Estimates, from a fitted model

For each compound: ML-estimated fundamental band gap [eV]; ML-estimated formation enthalpy [eV/atom]; ML-estimated high-frequency dielectric constant; ML-estimated thermal conductivity [W/(m K)]; ML-estimated bulk modulus [GPa]
FeGaCO = 1.1 -0.77 8.3 11.7 132
LiS9Bi6 = 1.0 -0.43 12.8 0.71 44.3
CuGa0.99Sn0.01S2 = 2.4 -0.74 6.4 5.6 91
Li6ZnBr8 = 6.1 -1.69 3.12 0.79 22.6
Te0.16S0.84 = 2.2 -0.01 6.4 1.35 12.0
Ge0.9Sn0.1S2 = 3.2 -0.45 5.1 2.85 21.1
Mg0.4Mn0.6SiN2 = 3.7 -1.19 4.56 9.8 186
AgAs0.9Al0.1 = 0.61 -0.02 14.4 1.07 69
Bi3Na3O20Ti7 = 3.3 -2.67 5.4 1.53 115
Cd0.97Ga0.03O = 2.6 -1.35 5.1 6.2 145
Y3Al0.75Fe0.25O6 = 3.8 -3.70 3.56 4.28 156
Li2SiTeO6 = 5.1 -2.19 3.04 4.19 100
P4/nmm Ba0.96Sr0.04CuTeF = 2.4 -2.10 5.8 1.28 50
Gd0.51Yb0.49H3 = 2.0 -0.58 7.5 3.98 65
CsSe3Ag2Bi = 1.1 -0.52 8.8 0.208 24.3
monoclinic Sr2GaAgS4 (P2_1/m, no. 11) = 2.6 -1.53 5.3 0.97 54